| compound | space group | case | theory | remark | result |
|---|---|---|---|---|---|
| tetragonal Cu₂HgSiTe₄ | #121 | Tl replacing Hg (Tl_Hg) | ML-r2SCAN+rVV10 with HSE06 band edges | further charges may be stable | transition level above valence band (0/-1) 0.50 eV |
| Li4LaSbO6 | C2 | - | ML-r2SCAN meta-GGA | - | electron effective mass 0.62 electron masses |
| LiPr2NpO6 | Aem2 | - | ML-HSE06 hybrid DFT | - | electronic permittivity 4.13 |
| Ni | - | dilute solid solution of tungsten | ML-r2SCAN meta-GGA | - | heat of solution from its element -0.06 eV |
| orthorhombic Ca₃GeO | #74 | Ca hopping between interstitial positions, ion charge: 2, path: the easiest | ML-HSE06 on a learned potential's paths | - | migration barrier 0.21 eV |
| CuNaSe2 | P21/c | (011) surface | ML-r2SCAN+rVV10 | - | ionization energy 4.36 eV |
| Ba₀.₅Pb₀.₅HfO₃/BaZr₀.₂₅Ti₀.₇₅O₃ interface, strained to YLuO₃ (001) | - | - | an ML model of a dielectric-dependent hybrid with spin–orbit coupling | this method failed a lab check | electron barrier from the first layer into the second -1.13 eV |
| amorphous Ti22Te28Ag23Se27 | - | - | ML-r2SCAN+rVV10 | a learned potential made the glass | formation energy -0.43 eV/atom |
| orthorhombic LaBi₂TaO₇ (121) | #74 | - | ML-r2SCAN meta-GGA | - | ionization energy 5.50 eV |
| orthorhombic V₅Cu₆Ir | #71 | - | ML-r2SCAN meta-GGA | - | plasma frequency 2.53 eV |
| amorphous Mg38Se37Ta25 oxide | - | - | ML-r2SCAN meta-GGA | a learned potential made the glass | formation energy -2.45 eV/atom |
| Ni–Al–P metallic glass (53 at.% Ni, 32 at.% Al and 15 at.% P) | - | - | ML-r2SCAN meta-GGA | a learned potential made the glass | formation energy -0.48 eV/atom |
| Ca2NbN3 | C2/c | N vacancy, in the growth that favours it most | ML-r2SCAN with HSE06 band edges | further charges may be stable | formation energy with Fermi level in mid gap 0.13 eV |
| amorphous Si73Al14Sc13 oxide | - | - | ML-r2SCAN meta-GGA | a learned potential made the glass | formation energy -3.02 eV/atom |
| tetragonal Mg₂Ir₅ZnB₂ | #127 | Zn–Mg exchange defect, charge: 0 | ML-r2SCAN meta-GGA | - | energy to exchange two nearby atoms 1.03 eV |
| LiNd(SeO4)2 | P-1 | (112) surface | ML-r2SCAN meta-GGA | - | surface energy 0.42 J/m² |
| yellow TlI(010)/monoclinic Zn₃Mo₂O₉(001) junction | - | - | ML-r2SCAN+rVV10 | this method failed a lab check | work of separation 0.45 J/m² |
| orthorhombic SrTb₂Te₄ | #62 | - | ML-r2SCAN meta-GGA | - | mean lattice thermal conductivity with one isotope of each element at 300 K by the Boltzmann equation in r2SCAN 1.19 W/(m K) |
| PbSnO3/KTa0.25Sb0.75O3 on BaSnO3(001) | - | - | an ML model of a dielectric-dependent hybrid with spin–orbit coupling | this method failed a lab check | hole barrier from the first layer into the second 0.66 eV |
| monoclinic Os₃As₂S₄ | #4 | - | ML-r2SCAN meta-GGA | - | hole mass 1.25 m_e |
| a-HfSiO₄–crystalline CdHfN₂ interface | - | - | ML-r2SCAN meta-GGA | a learned potential made the glass | unrelaxed work of separation 1.40 J/m² |
| amorphous Nb0.9Hf0.1O2.45 on monolayer WS2 | - | - | ML-r2SCAN with hybrid band edges | a learned potential made the glass; this method failed a lab check | electron barrier 0.00 eV |
| rhombohedral Zn₂TiO₄ | #148 | Zn–Ti exchange defect, charge: 0 | ML-r2SCAN meta-GGA | - | energy to exchange two nearby atoms 1.87 eV |
| Al(W) alloy at 700 K | - | - | ML-r2SCAN meta-GGA | - | free energy of segregation to grain boundaries -0.35 eV |